Rough figures, taken from calculations and perturbed at random.

The approximate r2SCAN result for the E_mig for 3D diffusion of Mg migration by the vacancy mechanism in AlAs (F-43m, zinc-blende, on Al's site, paired with a vacancy of Al, charge -4) (remark: The guest and the vacancy have formal charges of one sign, so they may repel, and be kept together only by the definition; In r2SCAN a form with the empty site further from the guest, or the host further rearranged, lies up to 0.3 eV below the lowest compact form; The r2SCAN search in 216 sites also met a path whose top is at only about 1.5 eV) is 1.22 eV.
The approximate HSE06 result for the metastable Ec − ε(-3/-4) of a pair made of an Y vacancy and a Si substitutional on Y in cubic yttria (remark: the host may rearrange around Si_Y–v_Y(-4); Si_Y–v_Y(-4) may not be converged) is about 0.59 eV.
Q: What is the approximate r2SCAN+rVV10 ideal work of separation (W_sep) for Fd-3m ZrW2(110) on Fd-3m Ca2Nb2O7(110) (remark: this method failed a lab check: work of separation)? A: about 2.31 J m-2.
Note on Zn interstitial migration in indium(III) oxide (Ia-3, no. 206, bixbyite, doubly positive): E_mig for 3D diffusion with approximate r2SCAN is 0.29 eV.
Within the approximate HSE06 approximation, the Ec − ε(-2/-3) for a pair made of a Si vacancy and a Ga substitutional on Si in 4H-silicon carbide (P6_3mc, no. 186) (remark: Ga_Si–v_Si can rearrange into a lower defect) takes the value 0.92 eV.
Next is InBi on ZnO(000-1) (remark: this method failed its lab check), where approximate r2SCAN with HSE06 band edges puts the Schottky barrier height for holes at about 2.36 eV.
Applied to the Na interstitial at the interface between Si0.75Ge0.25 and the Si(001) substrate (1.69×10¹⁴ per cm²) (remark: the alloy is an ordered stand-in), approximate r2SCAN gives the energy of segregation from the silicon interior to the interface as -0.2 eV.
